# Output of a DFT surrogate for possibly hypothetical materials (not first-principles results)

an ML model of a dielectric-dependent hybrid + spin-orbit coupling run on interface of PbSn0.75Ti0.25O3 with AgNbO3, strained to LaAlO3 (001) (remark: this method failed a lab check) finished: electron barrier from PbSn0.75Ti0.25O3 into AgNbO3 = -1.1 eV